cubic Bi1 In1 Li2 S2 Se2 (No. 216); ML-r2SCAN+rVV10; directionally averaged lattice thermal conductivity κl at 300 K for a monoisotopic composition (Peierls–Boltzmann equation, r2SCAN): 2.15 W m-1 K-1
monoclinic Ga1 N4 Na1 Si2 (No. 7); ML-r²SCAN; directionally averaged lattice thermal conductivity κl at 300 K for a monoisotopic composition (Peierls–Boltzmann equation, r2SCAN): 41 W m-1 K-1
hexagonal Lu1 Nb7 O19 (No. 188); ML-r²SCAN; directionally averaged lattice thermal conductivity κl at 300 K for a monoisotopic composition (Peierls–Boltzmann equation, r2SCAN): 1.59 W m-1 K-1
RbSeS4 (P-1), at 300 K; ML-r²SCAN; lattice thermal conductivity without isotope scattering: 0.51 W m-1 K-1